Crystal & Symmetry & System & Method & Remark & Result \\
\hline
Li in Mo at 500 K & - & - & ML-r2SCAN & - & intergranular segregation free energy -0.59 eV \\
junction between NaSbO$_{3}$ and Pb$_{0.5}$Ba$_{0.5}$HfO$_{3}$, strained to BaTiO$_{3}$ (001) & - & - & an ML model of a dielectric-dependent hybrid+SOC & this method failed a lab check & VBO (first layer relative to the second layer) -1.12 eV \\
Sc$_{4}$SrO$_{6}$ & C2/m & (001) slab & ML-r2SCAN & - & vacuum work function 2.97 eV \\
Be$_{4}$ScB & R3m & - & ML-LDA & - & formation enthalpy -0.25 eV/atom \\
InLaSeO$_{6}$ & P$\bar{3}$1c & - & ML-r2SCAN & - & bulk elastic modulus 140 GPa \\
junction between β-Al$_{1.25}$In$_{0.25}$Ga$_{0.5}$O$_{3}$ and β-Ga$_{1.5}$Al$_{0.5}$O$_{3}$, strained to β-AlGaO$_{3}$ ($\bar{2}$01) & - & - & an ML model of a dielectric-dependent hybrid+SOC & this method failed a lab check & VBO (first layer relative to the second layer) -0.02 eV \\
RuBiLaSrO$_{6}$ & Pc & - & ML-r²SCAN+U & - & valence-band hole effective mass 5.3 m_e \\
I4/mmm SrGa4(103) on I-42m Cu2WS4(001) & - & - & ML-r²SCAN+rVV10 & this method failed a lab check & work of separation per unit area 0.51 J/m2 \\
amorphous 72.4Al$_{2}$O$_{3}$·27.6ZnO & - & - & ML-r²SCAN+rVV10 & a learned potential made the glass & material density 3.45 g/cc \\
hexagonal Pm (0001) on a rhombohedral AgScO$_{2}$ (0001) substrate & - & - & ML-r²SCAN+rVV10 & this method failed a lab check & work of separation per unit area 3.48 J/m2 \\
Y$_{3}$Sb$_{2}$Te & P$\bar{3}$m1 & - & ML-r2SCAN & - & bulk elastic modulus 64 GPa \\
single-layer HfSe$_{2}$ in contact with Ni (111) & - & - & ML-r²SCAN+rVV10 & - & ideal work of separation (unrelaxed) 1.13 J/m2 \\
WMgYLiN$_{4}$ & Pc & - & ML-r2SCAN & - & static relative permittivity 10.9 \\
junction between Ga$_{0.1875}$Al$_{0.8125}$Sb and Al$_{0.1875}$In$_{0.8125}$P, strained to In$_{0.75}$Al$_{0.25}$As (001) & - & - & ML-HSE06+SOC & this method failed a lab check & VBO (first layer relative to the second layer) 0.82 eV \\
rhombohedral LaCuO$_{3}$ (01$\bar{1}$2) on an orthorhombic Ge$_{2}$ON$_{2}$ (110) substrate & - & - & ML-r²SCAN+rVV10 & this method failed a lab check & work of separation per unit area 2.37 J/m2 \\
NaSi3C2 & Pc & - & ML-HSE06 & - & estimated bandgap energy 1.59 eV \\
PtGeSe4 & P2/m & Se on Ge's site, in the growth that favours it most & ML-r²SCAN+rVV10 with HSE06 band edges & further charges may be stable & ΔH$_{f}$ (E$_{F}$ = E$_{VBM}$ + E$_{g}$/2) 0.90 eV \\
Gd$_{4}$Si$_{3}$O$_{12}$ & P$\bar{1}$ & (111) slab & ML-r2SCAN & - & E$_{vac}$ − E$_{VBM}$ 6.48 eV \\
amorphous 82Al$_{2}$O$_{3}$·18Li$_{2}$O & - & - & ML-r²SCAN+rVV10 & a learned potential made the glass & material density 2.90 g/cc \\
GaCuGeP$_{3}$ & P2 & - & ML-r²SCAN+rVV10 & - & ħω_p 3.27 eV \\
amorphous 52.3Ta$_{2}$O$_{5}$·43.8TiO$_{2}$·3.9Nb$_{2}$O$_{5}$ & - & - & ML-r²SCAN with HSE06's shift & a learned potential made the glass; this method failed a lab check & estimated optical gap E$_{opt}$ from Tauc extrapolation 4.34 eV \\
PdCuSc$_{2}$ & P4/mmm & - & ML-r2SCAN & - & formation enthalpy -0.59 eV/atom \\
InTaO$_{4}$/4H-SiC gate stack & - & - & ML-r²SCAN with hybrid band edges & a learned potential made the glass; this method failed a lab check & electron injection barrier -0.61 eV \\
SrO$_{2}$ & Pnma & F$_\text{O}$ & ML-r²SCAN with HSE06 band edges & further charges may be stable & (0/-) CTL above the VBM 1.49 eV \\
tetragonal Sr$_{3}$SiO$_{5}$ (101) on a tetragonal AlGaAs$_{2}$ (001) [zincblende (100)] substrate & - & - & ML-r²SCAN+rVV10 & this method failed a lab check & work of separation per unit area 1.19 J/m2 \\
CaMg$_{2}$ on top of Ge (110) & - & - & ML-r²SCAN with HSE06 band edges & this method failed a lab check & n-type Schottky barrier 0.54 eV \\
Fm-3m NaI(100) on I4/mmm SnF4(001), fit 2 & - & - & ML-r²SCAN+rVV10 with HSE06 band edges & - & VBO (film relative to the substrate) 5.34 eV \\
RuCoBiSrO$_{6}$ & Pc & - & ML-r²SCAN+U and HSE06 & - & static relative permittivity 31.7 \\
GaFeTb$_{3}$S$_{7}$ & P6$_{3}$ & Tb/Fe site exchange, charge: 0 & ML-r²SCAN+rVV10 & - & formation energy of a close antisite pair 1.44 eV \\
Cr$_{4}$GeS$_{8}$ & P6$_{3}$/mmc & - & ML-PBEsol & - & resistivity ρ at 300 K 117 micro-ohm cm \\
Ga$_{3}$Hf$_{2}$As$_{9}$P$_{4}$ & P4mm & (112) slab & ML-r2SCAN & - & vacuum work function 4.82 eV \\
amorphous 56.7SnO$_{2}$·30.9GeO$_{2}$·9.3ZnO·3.1Al$_{2}$O$_{3}$ & - & - & ML-r²SCAN+rVV10 & a learned potential made the glass & energy of formation from the elements -1.78 eV/atom \\